Estimates, from a fitted model

# ML-estimated band gap [eV]; ML-estimated bulk modulus [GPa]; ML-estimated highest zone-center phonon frequency [cm⁻¹]; ML-estimated Debye characteristic temperature [K]; ML-estimated energy of formation [eV/atom]
AlAgI4, 4.0 12.5 329 109 -0.69
Rb0.96K0.04TaWO6, 3.6 96 1053 337 -2.6
Y0.41Al0.59N, 4.0 153 787 601 -1.7
Ba3Sb2, 0.8 29.4 132 158 -1.2
Rb3Cu6H12S4P, 3.1 24.2 2066 253 -0.33
InSnPS, 0.9 43.7 319 224 -0.43
EuAl2As2, 0.76 58 391 305 -0.9
SrEr0.08Lu0.92CuSe3, 2.1 53 200 223 -1.7
Ca2FeSbO6, 2.3 171 740 559 -2.5
ZnHg3Se0.5S1.5Cl4, 2.5 27.3 404 146 -0.8
BaAl0.99Ga0.01SiH, 0.67 44.9 1269 361 -0.51
Rb2Ga3CuSe6, 1.7 30.6 283 199 -1.0
TlV6S8 (space group R-3), 0.09 86 421 347 -1.1
RbBa2BCl2O3, 5.9 34.8 1233 211 -2.9
NaGa0.99Al0.01Ge3Se8, 2.4 26.5 335 193 -0.56
Cd0.21Mg0.79Se, 3.3 51 310 232 -1.3
Cs3Ta2ClS11 (space group Cc), 2.2 15.5 524 162 -1.1
Na0.7Li0.3PO3, 7.4 44.0 1256 466 -2.5
EuCu2Sn0.94Ge0.06Se4, 1.6 45.7 246 204 -0.8
NaLuTe2O8, 3.5 114 802 370 -1.9
KHBr2, 6.4 13.1 1197 162 -1.3
Ru4O9, 0.48 261 729 581 -1.0
K2GeIn2Se6, 2.3 18.5 296 164 -0.9
SrBeGeS4, 3.5 44.4 590 319 -1.3
Ca0.1Ba0.9ZnSeO, 3.1 60 574 260 -2.0
BiOBr0.69I0.31, 2.0 41.8 488 159 -1.1
Al0.05Ga1.95O3, 5.0 186 774 563 -2.3
Nd10S14O (space group I4_1/acd), 2.6 83 357 287 -2.5
Rb4Hf3Se14, 1.9 22.7 270 165 -1.1
NiSeO, 1.2 95 531 347 -0.74
As1.7Sc0.3S3, 1.9 19.9 405 224 -0.45
NaHN2O4, 3.4 18.9 2274 283 -0.71